These calculated values have been blurred a little, so none is exact

Compound & System & Method & Binding energy (positive if they attract) (N_O(+1) + N_O(+2) → N_O–N_O(+3)) [eV] \\
\hline
β-Ga2O3 & N at a site normally held by O with N occupying one O site as its nearest neighbour & approximate HSE06 & 3.1 \\